Estimates, from a fitted model

Table. ML-estimated band gap E_g [electronvolts].
CaZr(SbO4)2 is 4.0
Li0.01Na0.49GePb1.75S4 is 2.1
KH3S2O6 is 6.6
triclinic K2Sb(AuS2)2 (P-1, triclinic) is 2.4
PPbVO5 is 2.0
CuSi4H18O2N10F2 is 3.9
KAgSnTe3 (potassium silver tin telluride) is 0.77
KSbGe is 0.67
Rb2Bi8S13 (rubidium bismuth sulfide) is 1.1
Li0.69Ga0.2Zn0.31Ge1.8N3 is 3.5
In2SnPbSe6 is 1.3
Cd0.01Cr2Hg0.99Se4 is 0.71
KCd2Nb3O10 (potassium cadmium niobium oxide) is 3.4
In0.53Ga0.47P (indium gallium phosphide) is 1.9
Sr3Eu2B4O12 is 3.5
Ba2CuCs2(SeO)2 is 2.0